Rough figures, taken from calculations and perturbed at random.

With approximate r2SCAN+rVV10 with HSE06 band edges, the hole barrier for the tetragonal Hf3Te2(001)/tetragonal HfO2(001) interface (remark: this method failed a lab check: a barrier's change between two metals on one substrate) is about 4.36 eV.
According to approximate HSE06 hybrid DFT, the transition level above valence band (+1/0) for W on Hf's site next to a vacancy of O in HfZrO4 (Pc, an ordered alloy) equals about 3.77 eV.
Entry for the strontium–aluminum complex (Sr_Hf–Al_Zr) in ordered Hf0.5Zr0.5O2 (No. 7, long-range-ordered alloy) (remark: the host may rearrange around Al_Zr–Sr_Hf(0)): approximate HSE06 hybrid DFT binding energy (positive if they attract) (between neutral defects) = about 1.45 eV.
In the case of the vacancy–yttrium complex (Va_N–Y_Al) in wurtzite AlN, the transition level above valence band (-1/-2) from approximate r2SCAN meta-GGA is 4.8 eV.
The approximate r2SCAN meta-GGA number for the lowest energy found relative to the nearest pair (charge +1, 4.37 Å apart) of Ge on Al's site next to Y on Al's site in wurtzite AlN (P63mc) is about 0.2 eV.
Entry for Zn migration by the interstitial mechanism in Al2O3 (C2/m, θ-phase, charge 0): approximate HSE06 hybrid DFT migration barrier (along [0 1 0]) = about 0.66 eV.
We report the approximate r2SCAN+rVV10 with HSE06 band edges hole barrier from the lower sheet into the upper for 1L-BiOCl/1L-WTe2 (remark: unreliable, as it has next to no gap; this method failed a lab check: barrier for holes) as about 3.51 eV.
For HfGa3/6H-SiC(000-1) (remark: this method failed its lab check), approximate r2SCAN with HSE06 band edges gives the hole barrier as 1.84 eV.
Going by approximate HSE06 hybrid DFT, the binding energy (positive if they attract) (between neutral defects) for an oxygen divacancy (Va_O–Va_O) in theta-Al2O3 (No. 12) should be about 0.08 eV.
The table lists the approximate HSE06 hybrid DFT partition energy (inside Al0.25Ga0.75N less inside GaN) for Al- or Ga-site Ge at the Al0.25Ga0.75N-on-GaN(0001) interface (2.85·10¹⁴ at./cm²) as about 0.08 eV.
